GaBP₂ (P4₁2₁2)
functional: ML-r²SCAN+rVV10
modulus of elasticity in shear: 70 GPa